Estimates for ideal, clean interfaces

Calculations on YbIn (110) (Pm-3m)/Sn (101) (I41/amd) with estimated r2SCAN+rVV10 yield a work of separation W_sep of 1.6 J/m².
Calculations on Ru2Si (010) (Pnma)/ZrB12 (110) (Fm-3m) with estimated r2SCAN+rVV10 yield a work of separation W_sep of 4.9 J/m².
Calculations on YPt3 (111) (Pm-3m)/GeO2 (10-10) (P3121) with estimated r2SCAN+rVV10 (remark: this method failed a lab check: work of separation) yield a work of separation W_sep of 2.9 J/m².
Calculations on GeTe (100) (Fm-3m)/BaHI (001) (P4/nmm) with estimated r2SCAN+rVV10 yield a work of separation W_sep of 0.2 J/m².
With estimated r2SCAN+rVV10, we obtain for Pnma TiB(001) on F-43m CdTe(110) (remark: this method failed a lab check: work of separation) a work of separation W_sep of 1.7 J/m².
Calculations on NbAs (001) (I41md)/Mg (0001) (P63/mmc) with estimated r2SCAN+rVV10 yield a work of separation W_sep of 2.5 J/m².
With estimated r2SCAN+rVV10, we obtain for Cmce Ga(100) on P63mc ZnS(0001)A (remark: this method failed a lab check: work of separation) a work of separation W_sep of 0.9 J/m².
Calculations on Fm-3m HfB12(100) on Fm-3m ScN(100) with estimated r2SCAN+rVV10 (remark: this method failed a lab check: work of separation) yield a work of separation W_sep of 3 J/m².
Calculations on Ta2AlC (0001) (P63/mmc)/ZnSe (111)B (F-43m) with estimated r2SCAN+rVV10 (remark: this method failed a lab check: work of separation) yield a work of separation W_sep of 2.8 J/m².
With estimated r2SCAN+rVV10, we obtain for WN (10-10) (P-6m2)/Ag2BaSnSe4 (010) (I222) (remark: this method failed a lab check: work of separation) a work of separation W_sep of 0.4 J/m².
Calculations on Co2FeSi (111) (Fm-3m)/BeS (100) (F-43m) with estimated r2SCAN+rVV10 (remark: this method failed a lab check: work of separation) yield a work of separation W_sep of 2 J/m².
With estimated r2SCAN+rVV10, we obtain for V3B4 (001) (Immm)/Cu3NbS4 (110) (P-43m) (remark: this method failed a lab check: work of separation) a work of separation W_sep of 1.8 J/m².
Calculations on NbO (100) (Pm-3m)/MgSe2 (100) (Pa-3) with estimated r2SCAN+rVV10 (remark: this method failed a lab check: work of separation) yield a work of separation W_sep of 2.5 J/m².
Calculations on the MgAl2O4 (001)–Ce (111) interface with estimated r2SCAN+rVV10 (remark: this method failed a lab check: a work of adhesion's change between two substrates) yield a work of separation W_sep of 1.1 J/m².
With estimated r2SCAN+rVV10, we obtain for Pm-3m HoTl(100) on Pnma YF3(111) (remark: this method failed a lab check: work of separation) a work of separation W_sep of 1.3 J/m².
With estimated r2SCAN+rVV10, we obtain for CoPt (001) (P4/mmm)/KLaTe2 (01-12) (R-3m) (remark: this method failed a lab check: work of separation) a work of separation W_sep of 1.6 J/m².
Calculations on V2AlC (0001) (P63/mmc)/CdS (100) (F-43m) with estimated r2SCAN+rVV10 (remark: this method failed a lab check: work of separation) yield a work of separation W_sep of 3 J/m².
With estimated r2SCAN+rVV10, we obtain for Cmcm YGe3(010) on P4mm BaTiO3(100) (remark: this method failed a lab check: work of separation) a work of separation W_sep of 3.3 J/m².
With estimated r2SCAN+rVV10, we obtain for I-42m Ag2BaGeS4(001) on P42/mnm CoF2(100) a work of separation W_sep of 0.6 J/m².
Calculations on Bi (0001) (R-3m)/Ta (100) (Im-3m) with estimated r2SCAN+rVV10 yield a work of separation W_sep of 2.1 J/m².
Calculations on Pm-3m LaZn(100) on P63/mmc Hf(10-10) with estimated r2SCAN+rVV10 yield a work of separation W_sep of 2.9 J/m².
Calculations on TiH2 (112) (I4/mmm)/AlTaO4 (010) (Pbcn) with estimated r2SCAN+rVV10 (remark: this method failed a lab check: work of separation) yield a work of separation W_sep of 1.7 J/m².
With estimated r2SCAN+rVV10, we obtain for InPS4 (100) (I-4)/PbCl2 (101) (Pnma) a work of separation W_sep of 0.4 J/m².
With estimated r2SCAN+rVV10, we obtain for Ga2O3 (0001) (R-3c)/MoS2 (0001) (P63/mmc) a work of separation W_sep of 0.5 J/m².
Calculations on Al (100) (Fm-3m)/PtTe2 (0001) (P-3m1) with estimated r2SCAN+rVV10 yield a work of separation W_sep of 0.7 J/m².
Calculations on TiB2 (10-11) (P6/mmm)/TiSi2 (001) (Fddd) with estimated r2SCAN+rVV10 yield a work of separation W_sep of 3.5 J/m².
Calculations on Co (0001) (P63/mmc)/Rb2Te (111) (Fm-3m) with estimated r2SCAN+rVV10 (remark: this method failed a lab check: work of separation) yield a work of separation W_sep of 0.4 J/m².
Calculations on the YSi (111)–CuPd (110) interface with estimated r2SCAN+rVV10 (remark: this method has passed no lab check, and failed one on pairs that react) yield a work of separation W_sep of 3 J/m².
With estimated r2SCAN+rVV10, we obtain for NdTe (100) (Fm-3m)/HoTl (111) (Pm-3m) a work of separation W_sep of 1.3 J/m².
Calculations on Tm (0001) (P63/mmc)/TiRu (110) (Pm-3m) with estimated r2SCAN+rVV10 yield a work of separation W_sep of 3.6 J/m².
Calculations on Ir3Si (001) (I4/mcm)/Cu3Au (100) (Pm-3m) with estimated r2SCAN+rVV10 yield a work of separation W_sep of 5 J/m².
Calculations on Fm-3m Co(110) on P-3m1 Ni2In3(10-10) with estimated r2SCAN+rVV10 yield a work of separation W_sep of 3 J/m².